crystal  method  unrelaxed work of separation W_sep [J/m²]
1L MoSi2N4/Td-MoTe2 interface  ML-r2SCAN+rVV10  0.3
1L PtSe2/Cd(10-10) interface  ML-r2SCAN+rVV10  0.5
1L ZrS2/Co(0001) interface  ML-r2SCAN+rVV10  1.4
1L WSSe (Se side down)/Cu3Au(111) interface  ML-r2SCAN+rVV10  0.6
1L WSSe (Se side down)/Al(110) interface  ML-r2SCAN+rVV10  0.5
1L SnSe2/Ag(110) interface  ML-r2SCAN+rVV10  1.1
1L PbI2/Ir(100) interface  ML-r2SCAN+rVV10  1.7
1L MoSSe (S side down)/Ru(10-10) interface  ML-r2SCAN+rVV10  1.8